Estimates, from a fitted model

For each compound: ML-estimated bulk modulus B [gigapascals]; ML-estimated Debye characteristic temperature [K]; ML-estimated Young's modulus [GPa]
Ca4Rh3Ni12 127, 359, 157
AsSe2 17.0, 166, 28.0
MnZn3Sn2 66, 261, 100
MgCuSe2 59, 233, 45.5
K2AlCdF7 55, 359, 67
Ca2TaRhO6 176, 496, 228
ZnN2O6 27.1, 280, 30.0
BiMnSe3 [#62] 39.2, 175, 46.6
Al3Sc0.83Ti0.17 92, 566, 158
Nd2Si3Pt2O13 135, 414, 157
Na4MgO4 60, 476, 76
SiMo2O4 123, 492, 174
Be2Sn [Fm-3m] 80, 479, 143
Cr3Sr5F19 61, 374, 77
CuPtXe2F10 19.7, 179, 26.8
Rh4Os 289, 454, 414